{"compound": "neodymium hafnium oxide", "space_group": "#227", "method": "ML-r²SCAN, quasi-harmonic to first order", "average linear CTE at room temperature (r2SCAN) [ppm/°C]": 10.0}